| crystal | symmetry | functional | phonon free energy F_ph(298 K) [meV/atom] |
|---|---|---|---|
| Sr2MnF8 | P-1 | ML-r2SCAN+U+rVV10 | 15 |
| IrGe2 | Fddd | ML-r²SCAN | -28 |
| Mg(SiO)2(PO4)2 | P21/c | ML-r2SCAN+U | 87 |
| LaSr | Cmcm | ML-r²SCAN | -84 |
| NiFe2(P2O7)2 | P-1 | ML-r2SCAN+U | 73 |
| Sr3Ti4CdO12 | R-3 | ML-r2SCAN+U | 30 |
| Ca2Cu(PO4)2 | C2/m | ML-r²SCAN | 60 |
| CaV4Se8 | F-43m | ML-r2SCAN+rVV10 | -23 |